Predictions of a model fitted to DFT for possibly hypothetical materials:

Calculations on Ni37Os2O40 in P-1, #2 with ML-HSE06 yield an estimated energy gap of 1.83 eV.